Estimates from a network trained on simulations for known or invented materials (not simulated directly)

ML-r²SCAN+rVV10 with HSE06 band edges gives the magnesium oxide (100)/calcium orthostannate (101) heterointerface a VBO (MgO relative to Ca2SnO4) of 0.29 eV.

ML-DFT-r2SCAN predicts that GaKH4 in Pnma has a clamped-ion dielectric permittivity ε(∞) of 2.61.

ML-r²SCAN+rVV10 with HSE06 band edges gives I4/mmm In(001) on P63mc InN(10-10) (remark: this method failed a lab check) a Schottky barrier Φn of -0.76 eV.

ML-DFT-r2SCAN predicts that amorphous silicon potassium phosphorus oxide (K/(Si+K+P) = 0.43, P/(Si+K+P) = 0.07) (remark: a learned potential made the glass) has a total dielectric constant (electronic + ionic) of 5.99.

ML-HSE06 with spin–orbit coupling gives the InAs1−xPx (x = 0.5)/ZnxMg1−xSe (x = 0.1875) interface on a (001) InP substrate (remark: this method failed a lab check) a VBO (InAs0.5P0.5 relative to Zn0.1875Mg0.8125Se) of 1.47 eV.

ML-r²SCAN with HSE06's shift gives amorphous tin gallium tungsten oxide (Ga/(Sn+Ga+W) = 0.46, W/(Sn+Ga+W) = 0.06) (remark: a learned potential made the glass; this method failed a lab check) an estimated Tauc gap of 2.97 eV.

ML-DFT-r2SCAN predicts that Sr16VZr2 in R3m has a compression modulus of 14.6 GPa.

ML-r²SCAN+rVV10 with HSE06 band edges predicts that the beryllium sulfide (110)/silicon(110) heterointerface, lattice match 2 has a VBO (BeS relative to Si) of -2.20 eV.

ML-r²SCAN with HSE06 band edges predicts that P_Si in CaSrSi in Pnma (remark: further charges may be stable) has a (+/0) level relative to the valence band maximum of 0.85 eV.

ML-r²SCAN+U gives GeCr4SiTe8 in Pmc2_1 an estimated electronic band gap of 0.00 eV.

ML-DFT-r2SCAN gives a (10-14)-oriented surface of CoV2Hf in R-3m an energy of adsorption of H2O (r²SCAN meta-GGA) of -1.09 eV.

ML-DFT-r2SCAN gives a (0001)-oriented surface of Sn2AuNi in P-3m1 a specific surface energy of 1.08 J/m^2.